Approximate values: calculated results with some random noise added.

The short answer is that the approximate PBE0 charge-state transition level (0/-1) referenced to the VBM for C on the O site complexed with an interstitial K atom in alpha-quartz SiO2 is 4.03 eV.
In the case of F on the O site complexed with a vacancy on the O sublattice in monoclinic ZrO2, the charge-state transition level (+1/0) referenced to the VBM from approximate PBE0 is about 5.13 eV.
For a system consisting of Li on Mg's site next to Sc on Mg's site in MgO (Fm-3m) (remark: at or just beyond a band edge in HSE06), the approximate r2SCAN charge-state transition level (0/-1) referenced to the VBM is about 5.51 eV.
Approximate PBE0 | S on the O site complexed with Zn on the Ga site in beta-Ga2O3 (remark: S_O–Zn_Ga(+5) can rearrange into a lower defect; S_O–Zn_Ga(+5) has rearranged away from the named sites; S_O–Zn_Ga(+5) may not be converged; the host may rearrange around S_O–Zn_Ga(+5)) | charge-state transition level (+5/+3) referenced to the VBM | 1.99 eV
For Sc on the Hf site complexed with an interstitial H atom in ordered Hf0.5Zr0.5O2 (Pc, no. 7, ordered mixed crystal), approximate PBE0 gives the charge-state transition level (0/-2) referenced to the VBM as 4.59 eV.
For B on the Mg site in rock-salt MgO, the charge-state transition level (0/-1) referenced to the VBM at the approximate r2SCAN level of theory is 5.61 eV.
According to approximate r2SCAN, the charge-state transition level (-6/-8) referenced to the VBM for Al on the Hf site complexed with Ta on the Hf site in o-HfO2 (Pca21, no. 29) (remark: some electrons of Al_Hf–Ta_Hf(-6) may be the host's own; Al_Hf–Ta_Hf(-6) may not be converged; some electrons of Al_Hf–Ta_Hf(-8) may be the host's own; Al_Hf–Ta_Hf(-8) may not be converged) equals about 5.17 eV.
Evaluating the charge-state transition level (+1/0) referenced to the VBM for a B-on-N antisite complexed with C on the N site in h-BN with approximate PBE0 gives 2.4 eV.
The value we adopt for the approximate r2SCAN charge-state transition level (-2/-4) referenced to the VBM of P on the Si site complexed with P on the Si site in zircon-type HfSiO4 (remark: some electrons of P_Si–P_Si(-4) may be the host's own; P_Si–P_Si(-4) may not be converged) is about 4.9 eV.
In the approximate HSE06 description of C on the O site complexed with Ti on the Al site in alpha-Al2O3 (R-3c, no. 167), the charge-state transition level (-1/-2) referenced to the VBM is about 6.70 eV.
Modelling Sr on the Hf site complexed with Ti on the Hf site in monoclinic HfO2 (P21/c, no. 14) (remark: the host may rearrange around Sr_Hf–Ti_Hf(+1); a lower state of Sr_Hf–Ti_Hf(+1) may be missing; the host may rearrange around Sr_Hf–Ti_Hf(0)) with approximate r2SCAN, one finds that the charge-state transition level (+1/0) referenced to the VBM is about -0.1 eV.
Using approximate r2SCAN, we find that the charge-state transition level (-2/-3) referenced to the VBM for C on the O site complexed with Ga on the Si site in α-quartz SiO2 (P3221, no. 154) (remark: C_O–Ga_Si(-3) may not be converged; C_O–Ga_Si can rearrange into a lower defect) is 5.49 eV.
In the approximate r2SCAN description of Ca on Hf's site next to N on O's site in monoclinic HfO2 (P21/c) (remark: the host may rearrange around Ca_Hf–N_O(+5); Ca_Hf–N_O(+5) may not be converged; the host may rearrange around Ca_Hf–N_O(+4); Ca_Hf–N_O(+4) may not be converged), the charge-state transition level (+5/+4) referenced to the VBM is -0.34 eV.
